Machine-learning estimates, not calculations

estimated HSE06 hybrid DFT run on HfO2 (hafnium oxide) [Pca2_1], Cr_{i}–Te_{O} complex finished: binding energy of the complex (positive means attraction) for Fermi energy at the conduction band edge = 0.45 eV
ML-estimated HSE06 hybrid DFT run on β-gallium oxide [C2/m], S_{O}–Re_{Ga} complex (remark: shallow levels aren't counted) finished: charge-state transition level (+2/+3) referenced to the VBM = 1.43 eV
ML-estimated HSE06 hybrid DFT run on InGaZnO4 (IGZO) [P2/m], Y_{Zn}–Al_{In} complex, long-range-ordered alloy finished: binding energy of the complex (positive means attraction) for Al_{In}^{×} + Y_{Zn}^{•} -> (Al_{In}-Y_{Zn})^{•} = 0.16 eV
estimated HSE06 hybrid DFT run on diamond (carbon), Mg_{C}–Ga_{C} complex finished: binding energy of the complex (positive means attraction) for Ga_{C}′ + Mg_{C}^{•} -> (Ga_{C}-Mg_{C})^{×} = 4.27 eV
ML-estimated HSE06 hybrid DFT run on hexagonal lanthanum oxide [P-3m1], F_{O}–C_{La} complex (remark: shallow levels aren't counted) finished: charge-state transition level (-6/-4) referenced to the VBM = 5.11 eV
estimated HSE06 hybrid DFT run on zinc blende gallium arsenide, O_{i}–Be_{Ga} complex finished: binding energy of the complex (positive means attraction) for Be_{Ga}′ + O_{i}^{×} -> (Be_{Ga}-O_{i})′ = 0.35 eV
ML-predicted HSE06 hybrid DFT run on hexagonal gallium nitride, Na_{Ga}–Hf_{Ga} complex (remark: shallow levels aren't counted) finished: charge-state transition level (-1/0) referenced to the VBM = 0.71 eV
estimated HSE06 hybrid DFT run on HfZrO4 (HZO) [Pc], Li_{Zr}–Hf_{O} complex, long-range-ordered alloy finished: binding energy of the complex (positive means attraction) for Fermi level at the host's own trapped hole's level = 3.78 eV
estimated HSE06 hybrid DFT run on c-silicon, interstitial vanadium atom adjacent to substitutional Pt (remark: shallow levels aren't counted) finished: charge-state transition level (+1/+2) referenced to the VBM = 0.04 eV
ML-r2SCAN meta-GGA run on 3C-silicon carbide [F-43m], migration of the Co_{Si}–Va_{Si} pair, +1 charge state finished: migration barrier = 5.73 eV
ML-predicted HSE06 hybrid DFT run on c-boron nitride, Mg_{B}–Ga_{B} complex finished: binding energy of the complex (positive means attraction) for neutral defects = 0.15 eV
estimated HSE06 hybrid DFT run on corundum (alumina), Y_{Al}–Sc_{Al} complex (remark: shallow levels aren't counted) finished: charge-state transition level (-2/0) referenced to the VBM = 7.63 eV